Machine-learning estimates for real and hypothetical materials (not first-principles results):

Compound & Theory & Ideal work of separation (unrelaxed) [J m⁻²] \\
\hline
ML GeS/Os(0001) interface & ML-r2SCAN+rVV10 & 2.40 \\
ML ZrNCl/Rh(111) interface & ML-r2SCAN+rVV10 & 0.45 \\
ML SnS/ZrC(100) interface & ML-r2SCAN+rVV10 & 0.91 \\
ML α-In$_2$Se$_3$ (octahedral In down)/TiTe$_2$ interface & ML-r2SCAN+rVV10 & 0.26 \\
ML GaTe/Nb$_2$CS$_2$ interface & ML-r2SCAN+rVV10 & 0.27 \\
monolayer α-In2Se3 (tetrahedral In down) on Re(0001) & ML-r2SCAN+rVV10 & 3.04 \\
monolayer MoSe2 on NbSe2 & ML-r2SCAN+rVV10 & 0.32 \\
ML InSe/Ir(111) interface & ML-r2SCAN+rVV10 & 0.91 \\